| crystal | symmetry | system | method | remark | result |
|---|---|---|---|---|---|
| YNi on BeTe(110) | - | - | ML-DFT-r2SCAN | - | interface energy -0.94 J/m² |
| junction between In₀.₁₈₇₅Al₀.₁₂₅Ga₀.₆₈₇₅As and AlAs on GaP₀.₈₇₅Sb₀.₁₂₅(110) | - | - | ML-HSE06 + SOC | this method failed a lab check | conduction band offset (second layer relative to the first layer) -0.18 eV |
| tetragonal Sr₁₂Mg₉Al₉Pd₂Pt | P4̄m2, no. 115 | - | ML-DFT-r2SCAN | - | K_0 34.8 GPa |
| orthorhombic Ca₄InN | Cmcm, no. 63 | - | ML-r²SCAN+rVV10 | - | ħω_p 2.06 eV |
| orthorhombic Nb₄Hf₂Si₅ | Ibam, no. 72 | (011) face | ML-DFT-r2SCAN | - | specific surface energy 2.17 J/m² |
| GaSb/In0.75Ga0.25As0.5P0.5 on In0.375Ga0.625As(001) | - | - | ML-HSE06 + SOC | this method failed a lab check | valence band offset (first layer relative to the second layer) 1.07 eV |
| bilayer AlI3 | - | - | ML-r²SCAN+rVV10 | this method failed a lab check | separation energy per unit area 0.166 J/m² |
| scandium germanium oxide glass (Sc₀.₅₉Ge₀.₄₁O₁.₇₀₅) | - | - | ML-r²SCAN with HSE06's shift | a learned potential made the glass; this method failed a lab check | estimated Tauc band gap 5.15 eV |
| P3̄1m BaSb₂O₆(112̄0) contacted by Fm3̄m Ac(100) | - | - | ML-r²SCAN+rVV10 with HSE06 band edges | this method failed a lab check | barrier height Φ_Bn 0.36 eV |
| monoclinic MgGaGeAs₃ | Cc, no. 9 | - | ML-r²SCAN+rVV10 | - | effective mass of electrons 0.108 m_e |
| rhombohedral LuCu₃S₃ | R3̄, no. 148 | - | ML-DFT-HSE06 | - | ε_s 13.8 |
| amorphous Sn83Zr10Zn4In3 oxide | - | - | ML-r²SCAN+rVV10 | a learned potential made the glass | formation energy E_f -1.92 eV atom⁻¹ |